# Machine-learning estimates for materials that may not exist

When VFe4Co (P4/mmm) is calculated with ML-r2SCAN meta-GGA, the plasma energy is 4.55 eV. When amorphous zirconium hafnium barium oxide (Hf/(Zr+Hf+Ba) = 0.37, Ba/(Zr+Hf+Ba) = 0.16) is calculated with ML-r2SCAN+rVV10 (remark: a learned potential made the glass), the mass density is 6.75 g/cm^3. We ran ML-r2SCAN+rVV10 on Cs3La3In2S9 (P3) and found that its mh is 3.09 m_e. When barium fluoride (111) [Fm-3m] with a nickel nitride (0001) [P6_322] overlayer is calculated with ML-r2SCAN+rVV10 with HSE06 band edges (remark: this method failed a lab check), the n-type Schottky barrier height is 3.11 eV. We ran ML-r2SCAN meta-GGA on orthorhombic YPd4Ge2 (#64) and found that its ΔHf is -0.73 eV per atom. When the point defect Vac_Bi in triclinic Sr2ZnBi2 (#2) is calculated with ML-r2SCAN with HSE06 band edges (remark: further charges may be stable), the acceptor level (0/−) above Ev is 0.43 eV. When orthorhombic CoTa2O6 (cobalt tantalate) (#60) is calculated with ML-r2SCAN+U and HSE06, the static dielectric constant κ is 22.3. We ran ML-r2SCAN meta-GGA on a-ZrO2 covered by crystalline Zr3TiC4, with 4.5 O/nm² at the interface (remark: a learned potential made the glass) and found that its work of adhesion Wad for rigid separation is 3.96 J/m^2.